Surrogate-model predictions

surrogate HSE06 run on CuAu-I ordered InGaAs2, La_In substitutional defect immediately neighbouring the La_Ga substitutional defect, an ordered alloy finished: binding energy in the neutral charge state = -0.08 eV
ML-HSE06 run on w-AlN, 1NN complex of Be on the Al sublattice with a single Sc atom replacing Al finished: defect-pair binding energy for Be_Al(-1) + Sc_Al(0) → Be_Al–Sc_Al(-1) = 0.1 eV
ML-estimated HSE06 run on bulk 2H-MoS2, first-neighbour pair formed by Zr on the Mo sublattice and Re substituting for Mo finished: equilibrium binding energy at mid-gap = 0.82 eV
ML-estimated HSE06 run on 2H-WS2 (space group P63/mmc), Ba_W-N_i pair finished: reaction energy gain for Ba_W(0) + N_i(+1) → Ba_W–N_i(+1) = 1.09 eV
surrogate HSE06 run on monoclinic Ga2O3, substitutional Be on the Ga site paired with substitutional Re on the Ga site at nearest-neighbour distance finished: binding energy of the complex formed via Be_Ga(-1) + Re_Ga(+2) → Be_Ga–Re_Ga(+1) = 0.96 eV
ML-estimated HSE06 run on 4H-SiC (space group P63mc), substitutional O on the C sublattice next to interstitial Ni finished: binding energy (positive if they attract) (between neutral defects) = 1.32 eV
ML-HSE06 run on cubic BAs, complex of sodium on the boron site and an oxygen interstitial finished: neutral-state association energy = 0.99 eV
ML-estimated HSE06 run on diamond cubic Si (space group Fd-3m), single Ag atom replacing Si immediately neighbouring the Te_Si substitutional defect finished: pair binding energy for a Fermi level at mid-gap = 1.68 eV
ML-predicted HSE06 run on h-BN, barium replacing a boron atom beside barium in place of one boron atom finished: fixed-charge binding energy (q = +2) = 1.84 eV
ML-HSE06 run on hexagonal GaN, complex of the Cr_i defect and one Ca atom in place of a host Ga atom at nearest-neighbour separation finished: binding energy (Fermi level at the conduction band's bottom) = 0.51 eV
surrogate HSE06 run on alpha-SnO (space group P4/nmm), Re_Sn-F_i pair finished: stabilization energy of the pair in Re_Sn(+2) + F_i(-1) → Re_Sn–F_i(+1) = 0.65 eV
ML-predicted HSE06 run on α-quartz SiO2, complex of a vacancy on the Si sublattice and the Y_Si substitutional defect at nearest-neighbour separation finished: binding energy (positive if they attract) (Y_Si(-1) + v_Si(0) → Y_Si–v_Si(-1)) = 3.12 eV
ML-predicted HSE06 run on HfZrO4 (space group Pc), La_Zr-V_Zr complex, an ordered alloy finished: pair binding energy (La_Zr(0) + v_Zr(0) → La_Zr–v_Zr(0)) = 1.23 eV
ML-predicted HSE06 run on zinc-blende CdTe, complex of interstitial Li and In at a site normally held by Cd at nearest-neighbour separation finished: binding energy (positive if they attract) (In_Cd(+1) + Li_i(+1) → In_Cd–Li_i(+2)) = -0.31 eV
estimated HSE06 run on α-Al2O3, Cl_O-Sn_Al pair finished: binding energy evaluated at the valence band's top = -0.41 eV
ML-HSE06 run on bixbyite In2O3, F_O-La_In pair finished: binding energy (positive if they attract) (Fermi level at the conduction band's bottom) = 0.16 eV
ML-predicted HSE06 run on zinc-blende SiGe, Sn on the Ge site paired with an extra, interstitial Ni atom, an ordered alloy finished: energy gain upon Sn_Ge(0) + Ni_i(+1) → Sn_Ge–Ni_i(+1) = 0.06 eV
surrogate HSE06 run on InGaZnO4 (space group P2/m), complex of a Co interstitial and a Li interstitial, an ordered alloy finished: binding energy for all-neutral constituents = -0.21 eV
surrogate HSE06 run on zinc-blende ZnSe, interstitial K next to interstitial O finished: neutral-state association energy = 0.28 eV
estimated HSE06 run on zircon, ZrSiO4, B_Zr substitutional defect directly beside Zn at a site normally held by Si finished: neutral-state association energy = 1.51 eV
surrogate HSE06 run on rhombohedral perovskite LaAlO3, nearest-neighbour pair of interstitial N and a single Si atom replacing La finished: fixed-charge binding energy for Si_La(+1) + N_i(+1) → Si_La–N_i(+2) = 1.3 eV
surrogate HSE06 run on monoclinic ZrO2, single P atom replacing Zr in the first coordination shell of the Cr interstitial finished: energy gain upon P_Zr(+1) + Cr_i(+3) → P_Zr–Cr_i(+4) = 0.44 eV
surrogate HSE06 run on rutile GeO2 (space group P42/mnm), Mn_i interstitial beside Mo in place of one Ge atom finished: binding energy (positive if they attract) (Mo_Ge(+1) + Mn_i(+2) → Mo_Ge–Mn_i(+3)) = -0.29 eV
ML-predicted HSE06 run on Cu2O (space group Pn-3m), Al_Cu-Te_O pair finished: binding energy of the complex formed via Al_Cu(+2) + Te_O(0) → Al_Cu–Te_O(+2) = 0.12 eV